All results below come from a machine-learned surrogate that estimates what the named method would give; none is a calculation or measurement. Some random noise has been added.

In this work, the segregation energy (best interface site versus semiconductor bulk, negative values favour pile-up) for one C atom in place of a host Si atom at the buried interface of a-Hf₀.₅Zr₀.₅O₁.₄₅N₀.₃₆-covered Si (100) (remark: an idealized interface; a learned potential made the glass) at the estimated r2SCAN level is -1.2 eV.
Density functional theory with estimated HSE06 puts the binding energy (positive if they attract) (between neutral defects) for a vacancy of O next to Hf on Sc's site in cubic Sc2O3 (Ia-3) at -0.7 eV.
The interfacial work of separation (both surfaces relaxed, impurity retained by the one that binds it more strongly) for the Pt (111)/rutile-type GeO₂ (110) junction incorporating C at a dose of 1.3e15 cm^-2 (remark: not checked against measurements), according to estimated r2SCAN, is 0.5 J/m².
This section concerns a La_Ge-Nb_i pair in α-Ge, whose binding energy (positive if they attract) (between neutral defects) in estimated HSE06 is 2.6 eV.
The segregation energy (final minus initial energy as the dopant leaves the semiconductor interior for the best interface site) that estimated r2SCAN assigns to S at an interstitial site in the interfacial region of Ti₂Ga₃/Ge (111) (remark: an idealized interface) is about -2.3 eV.
The total binding energy (energy released on assembling the neutral cluster from isolated neutral defects) that estimated HSE06 assigns to the Zn2Sb2V cluster in diamond cubic Si is 7.2 eV.
Estimated HSE06 puts the binding energy (positive if they attract) (between neutral defects) for the Al_i-C_Ge associate in zincblende SiGe (compositionally ordered alloy) at 1.4 eV.
Checked the estimated r2SCAN interfacial work of separation (both surfaces relaxed, impurity retained by the one that binds it more strongly) for Sb (0001)/NiSi (111) with a sheet density of 1.1e15 H atoms per cm² between film and substrate (remark: not checked against measurements) and got 0.14 J/m².
If estimated r2SCAN is used for the Hf_i defect placed at the Zr₂Rh (relaxed from COD 1524522)-on-Ge (111) interface (remark: an idealized interface), the resulting interfacial segregation energy is -3.8 eV.
Here the work of separation (relaxed separated slabs minus the joined interface, per unit area, with the impurity on its preferred side) for an interface holding 10.0 atoms/nm² of Cl between Bi (0001) and Mo-terminated SrMoO₃ (001) (remark: not checked against measurements) is given by estimated r2SCAN as 0.8 J/m².
The estimated r2SCAN result for the best-site segregation energy (interface minus semiconductor interior) of the Li/Si (100) heterointerface hosting a single Al atom replacing Si (remark: an idealized interface) is -1.82 eV.
According to estimated HSE06, the binding energy (positive if they attract) (between neutral defects) for a pair made of C substituting for Ga and Ni in an interstitial position in alpha-GaN equals 3.6 eV.
The estimated HSE06 functional places the complex binding energy for neutral pair from neutral constituents (> 0 is attractive) for a pair made of substitutional In and substitutional F (In_Si–F_Si) in elemental silicon at 2.0 eV.
Estimated r²SCAN+rVV10 relaxed separation work for AgMg (110) on MoB (112) with an amount of Si equivalent to 0.85 ML trapped beneath the film (remark: this method has passed no lab check, and failed one on pairs that react): 1.8 J/m².
